Q: What does ML-r2SCAN give for the Ba_Cu–Cu_Ba double antisite in Ba2Cu2ZrS5 in C2/m (charge: 0)?
A: The E_f (close antisite pair) is 3.80 eV.